Surrogate-model predictions:

amorphous Zn-Co-Y-B (15 at.% Co, 9 at.% Y and 6 at.% B, balance Zn) / ML-r2SCAN (remark: a learned potential made the glass) / E_form -0.02 eV atom⁻¹
amorphous SiAlON (33.7 at.% Si, 2.1 at.% Al, 51.3 at.% O and 12.8 at.% N) / ML-r2SCAN+rVV10 (remark: a learned potential made the glass) / E_form -2.51 eV atom⁻¹